Output of a DFT surrogate for real and hypothetical materials (not calculations)

| Crystal | Symmetry | Case | Theory | Remark | Result |
|---|---|---|---|---|---|
| Ta$_2$SiO$_7$ | C2 | - | ML-hybrid DFT (HSE06) | - | predicted band gap 4.7 eV |
| protactinium pentafluoride(021) surface | Cmc2$_1$ | - | ML-DFT (r2SCAN) | - | ionization potential 10.2 eV |
| film of Re$_3$Nb on amorphous HfO$_2$ | - | - | ML-DFT (r2SCAN) | a learned potential made the glass | unrelaxed work of separation 3.0 J/m² |
| a-Co-Al-Au (5 at.% Al and 3 at.% Au, balance Co) | - | - | ML-DFT (r2SCAN) | a learned potential made the glass; the modulus is about 15% above a fully relaxed glass's | Young's modulus 152 GPa |
| Immm V3B4(001) on Pm-3m KZnF3(100), fit 3 | - | - | ML-r2SCAN+rVV10 with HSE06 band edges | this method failed a lab check | electron barrier 1.4 eV |
| melt-quenched amorphous Se-Te-Ga (12 at.% Te and 4 at.% Ga, balance Se) | - | - | ML-r2SCAN+D3 | a learned potential made the glass | formation energy 0.0 eV/atom |
| Ba2SbHfS6 | Fm-3m | - | ML-r2SCAN+rVV10 | - | plasma frequency 2.5 eV |
| ZnCd$_4$Te$_5$ | R3m | palladium-on-zinc substitution | ML-r2SCAN+rVV10 with HSE06 band edges | further charges may be stable | transition level above valence band (0/-1) 0.9 eV |